Co54Fe14Nb9B23 metallic glass; ML-r2SCAN (remark: a learned potential made the glass; the modulus is about 15% above a fully relaxed glass's); Young's modulus: 189 GPa
a-Bi20In16Se64; ML-r2SCAN+rVV10 (remark: a learned potential made the glass); Young's modulus: 25.7 GPa
a-(Ga2O3)0.46(BaO)0.409(SnO2)0.131; ML-r2SCAN+rVV10 (remark: a learned potential made the glass); Young's modulus: 72 GPa
a-(HfO2)0.851(Ta2O5)0.149; ML-r2SCAN+rVV10 (remark: a learned potential made the glass); Young's modulus: 137 GPa
amorphous La59Se41 oxide; ML-r2SCAN+rVV10 (remark: a learned potential made the glass); Young's modulus: 56 GPa
a-In13Te16Se71; ML-r2SCAN+rVV10 (remark: a learned potential made the glass); Young's modulus: 19.2 GPa
a-(Ta2O5)0.266(ZrO2)0.278(ZnO)0.253(HfO2)0.203; ML-r2SCAN+rVV10 (remark: a learned potential made the glass); Young's modulus: 112 GPa
a-Ag6Te47Se47; ML-r2SCAN+rVV10 (remark: a learned potential made the glass); Young's modulus: 19.8 GPa
a-Si0.55Al0.45O1.247N0.352; ML-r2SCAN+rVV10 (remark: a learned potential made the glass); Young's modulus: 133 GPa
a-Zn0.83Ca0.12Zr0.05O0.558N0.328; ML-r2SCAN+rVV10 (remark: a learned potential made the glass); Young's modulus: 93 GPa
a-(SnO2)0.658(Al2O3)0.322(In2O3)0.02; ML-r2SCAN+rVV10 (remark: a learned potential made the glass); Young's modulus: 149 GPa
a-W46Si28B26 (ρ = 2.971 g/cm³); ML-r2SCAN+rVV10 (remark: a learned potential made the glass); Young's modulus: 334 GPa
a-La0.71Sc0.29O1.327N0.115; ML-r2SCAN+rVV10 (remark: a learned potential made the glass); Young's modulus: 87 GPa
a-(SiO2)0.55(ZnO)0.45; ML-r2SCAN+rVV10 (remark: a learned potential made the glass); Young's modulus: 69 GPa
amorphous Al61Hf24Zr15 oxide; ML-r2SCAN+rVV10 (remark: a learned potential made the glass); Young's modulus: 152 GPa
amorphous Al53P47 oxide; ML-r2SCAN+rVV10 (remark: a learned potential made the glass); Young's modulus: 77 GPa
amorphous Co58Fe23B19; ML-r2SCAN (remark: a learned potential made the glass; the modulus is about 15% above a fully relaxed glass's); Young's modulus: 177 GPa
a-(B2O3)0.282(SiO2)0.397(ZnO)0.321; ML-r2SCAN+rVV10 (remark: a learned potential made the glass); Young's modulus: 48.7 GPa
a-Hf0.85Zr0.08Si0.07O0.8N0.8; ML-r2SCAN+rVV10 (remark: a learned potential made the glass); Young's modulus: 164 GPa
a-(SiO2)0.639(ZnO)0.251(B2O3)0.047(ZrO2)0.063; ML-r2SCAN+rVV10 (remark: a learned potential made the glass); Young's modulus: 62 GPa
a-Sr0.81Ca0.12Ba0.07O0.899N0.068; ML-r2SCAN+rVV10 (remark: a learned potential made the glass); Young's modulus: 51.0 GPa
a-Si34Sb50S16; ML-r2SCAN+rVV10 (remark: a learned potential made the glass); Young's modulus: 40.8 GPa
Zr72Ni5Si23 metallic glass; ML-r2SCAN (remark: a learned potential made the glass; the modulus is about 15% above a fully relaxed glass's); Young's modulus: 105 GPa
amorphous C90N5Zr5 at 2.672 g/cm³; ML-r2SCAN+rVV10 (remark: a learned potential made the glass); Young's modulus: 392 GPa
a-(HfO2)0.412(ZrO2)0.338(Al2O3)0.156(Ta2O5)0.094; ML-r2SCAN+rVV10 (remark: a learned potential made the glass); Young's modulus: 138 GPa
amorphous Ba37Ga18Se45; ML-r2SCAN+rVV10 (remark: a learned potential made the glass); Young's modulus: 31.1 GPa
a-Si0.44Zr0.28Sr0.21Al0.07O0.859N0.597; ML-r2SCAN+rVV10 (remark: a learned potential made the glass); Young's modulus: 108 GPa
amorphous Nb74Si26 oxide; ML-r2SCAN+rVV10 (remark: a learned potential made the glass); Young's modulus: 61 GPa
a-Ge45Sb14Te41; ML-r2SCAN+rVV10 (remark: a learned potential made the glass); Young's modulus: 32.4 GPa
W59Ti41 metallic glass; ML-r2SCAN (remark: a learned potential made the glass; the modulus is about 15% above a fully relaxed glass's); Young's modulus: 149 GPa
amorphous Te78Bi17Si5 oxide; ML-r2SCAN+rVV10 (remark: a learned potential made the glass); Young's modulus: 43.8 GPa
amorphous Sb13Te55Se32; ML-r2SCAN+rVV10 (remark: a learned potential made the glass); Young's modulus: 18.7 GPa